Predictions of a model fitted to DFT for materials that may not exist (not simulated directly).

Crystal & Theory & Remark & Result \\
\hline
stack with a mixed oxide of vanadium (75%) and magnesium (25%) between amorphous SiO$_2$ and amorphous HfO$_2$ & ML-DFT-r2SCAN & a learned potential made the glass; this method failed a lab check; the HfO2 is largely crystalline & threshold voltage shift ΔV$_{th}$ -0.198 V \\
amorphous Te53Si47 oxide & ML-r2SCAN with HSE06's shift & a learned potential made the glass; this method failed a lab check & predicted band gap energy by the Tauc method 3.76 eV \\